Estimates, from a fitted model

# ML-estimated volume resistivity [μΩ cm]; ML-estimated bulk modulus [GPa]
Li₁.₆ZnAg₀.₄Ge: 29.5 60
B₄FeLi: 56 158
CrSb₃Y: 103 79
AgGdTi₄ (F-43m): 77 87
Ti₀.₇₇Mg₀.₂₃N: 47.9 256
Si₁₁Ta₈: 66 201
Pb₃Ti₄: 167 89
Ge₅Ti₂: 33.8 122
HfS: 51 154
Ce3Ge4Pd4: 159 98
GaN₃Ti₄ (P6₃/mmc): 116 221
GdRu₂SeSi: 139 125
La₀.₆Ce₀.₄Ni₀.₈₄Bi₂.₀₄: 94 72
Na₀.₉₂Ba₀.₀₈: 17.0 7.2
CoMnTa: 109 214